Surrogate-model predictions for possibly hypothetical materials:

- AgMg(110) on ZrO2(−111) (baddeleyite structure): ML-r2SCAN+rVV10 with HSE06 band edges Ec − EF at the interface 1.0 eV
- MgTiO3(10−14) (ilmenite structure)/Pt(001) interface: ML-r2SCAN+rVV10 with HSE06 band edges Ec − EF at the interface 1.9 eV
- HfO2(100) (polar orthorhombic hafnia structure)/TiN(001) interface: ML-r2SCAN+rVV10 with HSE06 band edges Ec − EF at the interface 1.6 eV
- Li3PO4(010) (lithiophosphate structure)/In(101) interface: ML-r2SCAN+rVV10 with HSE06 band edges Ec − EF at the interface 4.1 eV